Surrogate-model predictions

ML-predicted HSE06 run on α-Al₂O₃, Ag_Al-Zr_Al complex finished: binding energy E_b (E_F at the CBM, positive = bound) = -0.23 eV
ML-predicted r2SCAN run on SiC in F-43m, In migration by the vacancy mechanism, 3C, on Si's site, paired with a vacancy of Si, charge +1 finished: migration barrier = 6.82 eV
ML-estimated HSE06 run on anatase TiO₂, diffusion of interstitial zinc, neutral finished: migration barrier = 0.85 eV
estimated HSE06 run on GaN, C_N-Oᵢ complex finished: binding energy E_b (C_N (q = 0) + Oᵢ (q = 0) ⇌ (C_N–Oᵢ) (q = 0), positive = bound) = 1.3 eV
ML-predicted HSE06 run on monoclinic ZrO2 in P21/c, Ca on Zr's site next to interstitial Cr (remark: shallow levels aren't counted) finished: (3+/1+) charge transition level below the CBM = 4.63 eV
estimated HSE06 run on bixbyite In₂O₃ in Ia3̄, Cᵢ-Feᵢ complex finished: binding energy E_b (neutral defects, positive = bound) = 1.05 eV
ML-estimated HSE06 run on HfZrO4 in Pc, Ag on Hf's site next to Ge on Zr's site, an ordered alloy finished: binding energy E_b (neutral defects, positive = bound) = 0.67 eV
ML-HSE06 run on monoclinic HfO₂ in P2₁/c, Na_Hf-Crᵢ complex finished: binding energy E_b (Na_Hf (q = -3) + Crᵢ (q = +1) ⇌ (Na_Hf–Crᵢ) (q = -2), positive = bound) = 1.54 eV
ML-estimated HSE06 run on Si, Se_Si-Liᵢ complex finished: binding energy E_b (Se_Si (q = +1) + Liᵢ (q = +1) ⇌ (Se_Si–Liᵢ) (q = +2), positive = bound) = -0.23 eV
estimated HSE06 run on ZnO, Ga_O-V_Zn complex finished: binding energy E_b (Ga_O (q = +3) + V_Zn (q = 0) ⇌ (Ga_O–V_Zn) (q = +3), positive = bound) = 5.5 eV
estimated HSE06 run on cubic BN, Br_N-Cᵢ complex finished: binding energy E_b (Br_N (q = +2) + Cᵢ (q = -2) ⇌ (Br_N–Cᵢ) (q = 0), positive = bound) = 4.49 eV
surrogate r2SCAN run on α-quartz SiO₂, diffusion of interstitial rhenium, +1 charge state finished: migration barrier = 1.43 eV